| Formula | Symmetry | System | Theory | Remark | Result |
|---|---|---|---|---|---|
| LiBrCl | No. 42 | - | ML-HSEsol | without LO-TO splitting | maximum zone-center phonon frequency (no LO-TO splitting) 323 cm^-1 |
| K6NpGaRhO9 | Cc | - | ML-r2SCAN+rVV10 | - | estimated VBM–CBM gap 0.86 eV |
| Bi₂Pd₃As(100) surface | No. 36 | - | ML-RPBE | - | adsorption energy of atomic oxygen at the GGA-RPBE level 1.51 eV |
| Pd(111) on Sr-ended SrSnO3(010) (orthorhombic perovskite structure) | - | - | ML-r2SCAN+rVV10 with HSE06 band edges | - | Schottky barrier to the conduction band 1.10 eV |
| GaTe₁₂Pt₇ | No. 8 | - | ML-PBEsol | - | estimated VBM–CBM gap 0.00 eV |
| AlZr₂Pd₂(101̄0) surface | No. 156 | - | ML-r²SCAN | - | surface energy γ 1.84 J m-2 |
| Al₂Ni₁₅Sn₄As₆Pd₃ | No. 164 | - | ML-r²SCAN | - | bulk modulus B 148 GPa |
| crystalline Hf₃MoC₄ on top of a-ZrO₂ | - | - | ML-r²SCAN | a learned potential made the glass; this method failed a lab check | EWF 4.01 eV |
| amorphous germanium-antimony-tellurium-selenium (21 at.% Ge, 6 at.% Sb, 12 at.% Te and 61 at.% Se) | - | - | an ML model of a learned potential | - | ρ_mass 4.36 g/cm3 |
| PtInTaO6 | R3m | - | ML-r²SCAN | - | high-frequency relative permittivity 6.10 |
| Y6Al2SiS14 | P3 | Si and Al on each other's sites, charge: 0 | ML-r2SCAN+rVV10 | - | site-exchange energy for two neighboring atoms 0.91 eV |
| film of P4₂/nmc HfO₂(001) on I4̄2m Cu₂HgGeS₄(001) | - | - | ML-r2SCAN+rVV10 | this method failed a lab check | ideal work of separation 0.45 J m-2 |
| body-centered cubic Mo | - | dilute limit of Te doping | ML-r²SCAN | - | dissolution energy from the elemental solute 1.59 eV |
| amorphous germanium-silicon-selenium (26 at.% Ge, 3 at.% Si and 71 at.% Se) | - | - | ML-HSE06 | a learned potential made the glass | estimated Eg excluding tail states 2.38 eV |
| GaN(0001̄) with a Ru overlayer | - | - | ML-r²SCAN | - | interface energy E_int 2.30 J m-2 |
| Pn3̄m SiC₂N₄(100) on Pbam PbZrO₃(011) | - | - | ML-r2SCAN+rVV10 with HSE06 band edges | - | VBM of SiC₂N₄ relative to PbZrO₃ -0.53 eV |